Rough figures, taken from calculations and perturbed at random

According to approximate HSE06, the nearest-neighbour pair of Si on the Ga sublattice and P on the N sublattice in wurtzite GaN has a binding energy at E_F = mid-gap of 0.09 eV. At the approximate HSE06 level, S replacing a Ge atom beside P in place of one Ge atom in diamond-cubic Ge (Fd-3m) shows a pair binding energy for a Fermi level at mid-gap of 1.02 eV. At the approximate HSE06 level, F on C's site next to Mg on Si's site in 4H-SiC (P63mc) shows a binding energy for E_F pinned at the conduction band's bottom of 2.39 eV. At the approximate r2SCAN level, the +1 state of the interstitial Li atom in crystalline InGaZnO4, with Ga and Zn ordered in rows shows an activation energy for migration (along [0 1 0]) of 0.63 eV. According to approximate HSE06, a single Zr atom replacing La next to the O vacancy in hexagonal La2O3 has a ε(+3/+2) referenced to the valence band edge of 4.47 eV. At the approximate HSE06 level, fluorine substituting for oxygen paired with hafnium on the aluminum site in alpha-Al2O3 (R-3c) (remark: some electrons of F_O–Hf_Al(-3) may be the host's own; some electrons of F_O–Hf_Al(-4) may be the host's own) shows a -3/-4 level, VBM-referenced of 8.12 eV. At the approximate HSE06 level, Mg at a Si site paired with O substituting for N in β-Si3N4 shows a ε(0/-1) referenced to the valence band edge of 0.59 eV. At the approximate HSE06 level, As at a site normally held by C and one N atom in place of a host C atom side by side in diamond shows a binding energy of the complex formed via As_C(+1) + N_C(0) → As_C–N_C(+1) of 0.59 eV.